Estimates for ideal, clean interfaces

Task: estimate the surrogate r2SCAN+rVV10 result for P63/mmc Er(0001) on P63/mmc Zn(10-10).
Answer: work of separation 2.57 J/m²

Task: estimate the surrogate r2SCAN+rVV10 result for Fm-3m scandium dodecaboride (111) on P-6m2 indium monoselenide (0001) (remark: this method failed a lab check: work of separation).
Answer: work of separation 0.41 J/m²

Q: What does surrogate r2SCAN+rVV10 give for Ru(0001) on B-ended Ta2B(001) (CuAl2 structure) (remark: this method has passed no lab check, and failed one on pairs that react)?
A: The work of separation is 5.47 J/m².

Task: estimate the surrogate r2SCAN+rVV10 result for Im-3m tantalum (100) on I-42d silver aluminum selenide (101) (remark: this method failed a lab check: work of separation).
Answer: work of separation 2.59 J/m²

Task: estimate the surrogate r2SCAN+rVV10 result for Pnnm Zr2Se (110) on F-43m indium phosphide (110) (remark: this method failed a lab check: work of separation).
Answer: work of separation 2.31 J/m²

Q: What does surrogate r2SCAN+rVV10 give for Cmcm CaAg (001) on Fm-3m zirconium dodecaboride (100)?
A: The work of separation is 2.35 J/m².

Q: What does surrogate r2SCAN+rVV10 give for I4/mmm Ba2ZnN2(101) on P63/mmc CaIn2P2(0001)?
A: The work of separation is 1.02 J/m².

Task: estimate the surrogate r2SCAN+rVV10 result for Pnma lead chloride (100) on Pa-3 MgSe2 (100).
Answer: work of separation 0.46 J/m²

Task: estimate the surrogate r2SCAN+rVV10 result for Fm-3m Ir(110) on Immm Nb3B4(001).
Answer: work of separation 5.49 J/m²

Q: What does surrogate r2SCAN+rVV10 give for I-42d CuBSe2 (110) on Pnma Sr3SiO (100)?
A: The work of separation is 1.25 J/m².

Q: What does surrogate r2SCAN+rVV10 give for Pm-3m ruthenium aluminide (110) on Pnma SrNbO3 (010)?
A: The work of separation is 3.14 J/m².

Q: What does surrogate r2SCAN+rVV10 give for P63/mmc vanadium aluminum carbide (0001) on Pca21 hafnium oxide (210) (remark: this method failed a lab check: work of separation)?
A: The work of separation is 2 J/m².

Q: What does surrogate r2SCAN+rVV10 give for P4/nmm lanthanum copper oxysulfide (102) on P4mm barium titanate (100)?
A: The work of separation is 1.58 J/m².

Task: estimate the surrogate r2SCAN+rVV10 result for P63/mmc Tc(10-11) on I4/mmm Ba2PbO4(001) (remark: this method failed a lab check: work of separation).
Answer: work of separation 2.46 J/m²

Task: estimate the surrogate r2SCAN+rVV10 result for P63/mmc Zr2InN (0001) on Cm AlGa3N4 (010) [wurtzite (11-20)] (remark: this method failed a lab check: work of separation).
Answer: work of separation 3.42 J/m²

Q: What does surrogate r2SCAN+rVV10 give for Fm-3m Pb(100) on P3121 GeO2(10-11) (remark: this method failed a lab check: work of separation)?
A: The work of separation is 1.14 J/m².

Q: What does surrogate r2SCAN+rVV10 give for Fm-3m Co(100) on I4/mcm CuAl2(101)?
A: The work of separation is 3.67 J/m².

Task: estimate the surrogate r2SCAN+rVV10 result for Fm-3m lead sulfide (110) on P63/mmc CaIn2P2 (10-10).
Answer: work of separation 0.51 J/m²

Task: estimate the surrogate r2SCAN+rVV10 result for Pm-3m RuAl(100) on P4/mbm Mo3B2(110).
Answer: work of separation 6.97 J/m²

Task: estimate the surrogate r2SCAN+rVV10 result for P-6m2 tungsten carbide (10-11) on I-42d CuPN2 (100) (remark: this method failed a lab check: work of separation).
Answer: work of separation 3.39 J/m²

Q: What does surrogate r2SCAN+rVV10 give for Pnma SrNbO3 (010) on P21/c lead sesquioxide (10-1) (remark: this method failed a lab check: work of separation)?
A: The work of separation is 3.16 J/m².

Task: estimate the surrogate r2SCAN+rVV10 result for P4/mmm titanium aluminide (001) on F-43m NiMnSb (110).
Answer: work of separation 3.68 J/m²

Q: What does surrogate r2SCAN+rVV10 give for Pm-3m TiRu (110) on Fm-3m lead selenide (100) (remark: this method failed a lab check: work of separation)?
A: The work of separation is 2.29 J/m².

Q: What does surrogate r2SCAN+rVV10 give for Fd-3m LaPt2 (110) on P4/mmm CoPt (001)?
A: The work of separation is 3.61 J/m².

Task: estimate the surrogate r2SCAN+rVV10 result for Pm-3m Pd3Sn(100) on Fm-3m Pt(111).
Answer: work of separation 3.62 J/m²

Task: estimate the surrogate r2SCAN+rVV10 result for Fd-3m LuRh2 (111) on Pnma molybdenum trioxide (100) (remark: this method failed a lab check: work of separation).
Answer: work of separation 3.56 J/m²

Q: What does surrogate r2SCAN+rVV10 give for P63/mmc PtSb(10-10) on P63/mmc Tl(0001)?
A: The work of separation is 1.04 J/m².

Task: estimate the surrogate r2SCAN+rVV10 result for Fm-3m Co2MnSn (110) on R-3m cesium oxide (10-14) (remark: this method failed a lab check: work of separation).
Answer: work of separation 0.93 J/m²

Q: What does surrogate r2SCAN+rVV10 give for Fm-3m yttrium antimonide (100) on P63mc cadmium sulfide (11-20) (remark: this method failed a lab check: work of separation)?
A: The work of separation is 0.62 J/m².

Q: What does surrogate r2SCAN+rVV10 give for I4/mmm ZrAl3(001) on I4/mcm Cr5B3(101)?
A: The work of separation is 4.46 J/m².

Q: What does surrogate r2SCAN+rVV10 give for P-3m1 Ni2In3 (01-11) on I4/mmm tungsten disilicide (101)?
A: The work of separation is 2.13 J/m².

Task: estimate the surrogate r2SCAN+rVV10 result for the cobalt (0001)/V-ended trivanadium silicide (111) (A15 structure) interface (remark: this method has passed no lab check, and failed one on pairs that react).
Answer: work of separation 4.38 J/m²